# Values estimated by a neural network for known or invented materials

Task: estimate the ML-r²SCAN result for V(SO<sub>4</sub>)F (No. 2).
Answer: static dielectric constant 7.9

Task: estimate the ML-r2SCAN+rVV10 result for Li2ThClBr6 (C2).
Answer: static dielectric constant 8.6

Q: What does ML-r²SCAN give for CaAg<sub>2</sub>TiS<sub>4</sub> (No. 23)?
A: The static dielectric constant is 19.8.

Task: estimate the ML-r2SCAN+U, with HSE06's ε∞ result for BaSrMn6O8 (F-43m).
Answer: static dielectric constant 14.0

Q: What does ML-HSEsol give for Ag2 Ba3 K1 P2 Rb3 Sb2 (Cc)?
A: The static dielectric constant is 15.6.

Q: What does ML-r²SCAN give for B<sub>3</sub>N<sub>3</sub>H<sub>3</sub>Br<sub>3</sub> (No. 62)?
A: The static dielectric constant is 4.46.

Q: What does ML-r2SCAN and r2SCAN+rVV10 give for Mg<sub>2</sub>HgTeSe<sub>2</sub> (No. 9)?
A: The static dielectric constant is 10.4.

Q: What does ML-r2SCAN and HSE06 give for Na<sub>3</sub>Y(CO<sub>3</sub>)<sub>3</sub> (No. 40)?
A: The static dielectric constant is 7.2.

Q: What does ML-r2SCANh give for Ba<sub>2</sub>PbTa<sub>2</sub>WO<sub>12</sub> (No. 143)?
A: The static dielectric constant is 15.9.

Q: What does ML-HSE give for MgZnSb4 (F222)?
A: The static dielectric constant is 17.2.

Task: estimate the ML-r²SCAN result for Rb<sub>2</sub>GeF<sub>6</sub> (No. 225).
Answer: static dielectric constant 4.68

Q: What does ML-r²SCAN give for LaSe<sub>2</sub> (No. 62)?
A: The static dielectric constant is 23.1.

Q: What does ML-r2SCAN+rVV10 give for Ba<sub>3</sub>ZnO<sub>4</sub> (No. 25)?
A: The static dielectric constant is 24.6.

Q: What does ML-r2SCAN and PBEsol+U give for LiNi<sub>2</sub>F<sub>5</sub> (No. 63)?
A: The static dielectric constant is 5.53.

Task: estimate the ML-r²SCAN result for Sr<sub>2</sub>LaAg<sub>5</sub>S<sub>6</sub> (No. 12).
Answer: static dielectric constant 15.2

Q: What does ML-r²SCAN give for ZnGa<sub>3</sub>SnN<sub>5</sub> (No. 4)?
A: The static dielectric constant is 10.9.

Task: estimate the ML-HSE result for KPTeO<sub>6</sub> (No. 64).
Answer: static dielectric constant 8.6

Task: estimate the ML-r2SCAN+U and HSE06 result for Li3Ni2SbO6 (C2/m).
Answer: static dielectric constant 14.1

Task: estimate the ML-r²SCAN result for YCuMo<sub>2</sub>O<sub>8</sub> (No. 13).
Answer: static dielectric constant 21.2

Task: estimate the ML-r²SCAN result for Li<sub>2</sub>Ba<sub>3</sub>V<sub>2</sub>O<sub>7</sub>Cl<sub>4</sub> (No. 12).
Answer: static dielectric constant 11.2

Task: estimate the ML-r2SCAN and r2SCAN+rVV10 result for BaAg<sub>2</sub>GeSe<sub>2</sub>S<sub>2</sub> (No. 2).
Answer: static dielectric constant 12.3

Task: estimate the ML-r²SCAN result for ScTaO<sub>4</sub> (No. 109).
Answer: static dielectric constant 46.9

Q: What does ML-r²SCAN give for Rb<sub>2</sub>ZnO<sub>2</sub> (No. 139)?
A: The static dielectric constant is 7.0.

Q: What does ML-r²SCAN give for IrAsS (No. 31)?
A: The static dielectric constant is 17.5.

Q: What does ML-r²SCAN give for SrLa<sub>2</sub>PtO<sub>6</sub> (No. 14)?
A: The static dielectric constant is 19.6.

Task: estimate the ML-r²SCAN result for Na<sub>10</sub>Li<sub>5</sub>Ta<sub>2</sub>Nb<sub>3</sub>O<sub>20</sub> (No. 13).
Answer: static dielectric constant 16.9

Task: estimate the ML-r2SCAN and r2SCAN+rVV10 result for In<sub>5</sub>As<sub>3</sub>Se<sub>3</sub> (No. 25).
Answer: static dielectric constant 13.2

Q: What does ML-r2SCAN+U, with HSE06's ε∞ give for NiSn<sub>2</sub>O<sub>5</sub> (No. 14)?
A: The static dielectric constant is 11.4.

Task: estimate the ML-r2SCAN+U and HSE06 result for Ge10Mo2W3F40 (P4).
Answer: static dielectric constant 12.1

Q: What does ML-r²SCAN give for K<sub>2</sub>TlZn<sub>3</sub>AgTe<sub>2</sub>Se<sub>4</sub> (No. 2)?
A: The static dielectric constant is 13.4.

Task: estimate the ML-r2SCAN+U and HSE06 result for MnTe<sub>6</sub>O<sub>13</sub> (No. 2).
Answer: static dielectric constant 23.4

Q: What does ML-HSE give for ErAl<sub>3</sub>O<sub>6</sub> (No. 2)?
A: The static dielectric constant is 10.2.